{"formula": "NaRuBr6", "sg": "C2/c", "xc": "ML-r2SCAN+rVV10", "hole mass [m_e]": 2.51}
{"formula": "SnInAu2ScTh", "sg": "P-4m2", "xc": "ML-r2SCAN meta-GGA", "hole mass [m_e]": 0.78}
{"formula": "Hg4Zn8Se3S9", "sg": "P21", "xc": "ML-HSE06 with spin-orbit coupling where it matters, averaged at 300 K, over all directions", "mean hole mass in HSE06 [mₑ]": 0.90}
{"formula": "NpInCl6", "sg": "R-3", "xc": "ML-r2SCAN+U", "hole mass [m_e]": 5.5}
{"formula": "Tl5At3Br2", "sg": "C2/m", "xc": "ML-r2SCAN+rVV10", "hole mass [m_e]": 0.46}
{"formula": "Na7CaSi8O7N9", "sg": "P1", "xc": "ML-r2SCAN+rVV10", "hole mass [m_e]": 3.6}
{"formula": "TiTl2Br6", "sg": "P21/c", "xc": "ML-r2SCAN+rVV10", "hole mass [m_e]": 1.59}
{"formula": "RbMgF3", "sg": "P212121", "xc": "ML-r2SCAN meta-GGA", "hole mass [m_e]": 14.9}